The following values are all machine-learning estimates of the named functional's results, rather than calculations or measurements. Some random noise has been added.

With ML-estimated r2SCAN, the best-site segregation energy for an interstitial Cu atom in the interfacial region of Ta3Sn/Si(111) (remark: an idealized interface) is -1.6 eV.
Applied to a single S interstitial at the junction of amorphous Ta0.7Ga0.3O2.2 and Si(001) (remark: an idealized interface; a learned potential made the glass), ML-estimated r2SCAN gives the segregation energy per atom (most stable interface position minus a position inside the semiconductor) as -3.0 eV.
ML-estimated r2SCAN | substitutional Sb at the boundary between Si(001) and a film of TaSn2 (relaxed from COD 1527604) (remark: an idealized interface) | segregation energy per atom (most stable interface position minus a position inside the semiconductor) | about -1.2 eV
Note that the ML-estimated r2SCAN best-site segregation energy (interface minus semiconductor interior) for As substituting for Si where TiAl meets SiGe(110) (remark: an idealized interface) is about -1.11 eV.
[ML-estimated r2SCAN] The dopant segregation energy for Te at a site normally held by Si placed at the IrO2-on-Si(111) interface (remark: an idealized interface) is about -3.1 eV.
